Ga$_3$MgBa$_2$B$_4$ (P$\bar{4}$m2, #115), (112)-oriented surface; ML-r²SCAN; surface energy 0.65 J/m²